CdTeF<sub>6</sub> (No. 148), at 300 K | ML-r2SCAN | median lifetime (heat carriers): 2.1 ps
Ag<sub>2</sub>SrO<sub>4</sub> (No. 88), at 300 K | ML-r2SCAN | median lifetime (heat carriers): 28 ps
KTi6Zn4FeSe2O22 (C2/c), at 300 K | ML-r2SCAN | median lifetime (heat carriers): 7 ps
ScAgBaSe<sub>3</sub> (No. 63), at 300 K | ML-r²SCAN+rVV10 | median lifetime (heat carriers): 8 ps